A fitted model's guesses for materials that may not exist.

ML-r2SCAN meta-GGA gives the Re impurity in Al at T = 850 K a free energy of segregation to grain boundaries of -0.29 eV.
ML-r2SCAN meta-GGA predicts that the Y impurity in Cu at T = 550 K has a free energy of segregation to grain boundaries of -1.45 eV.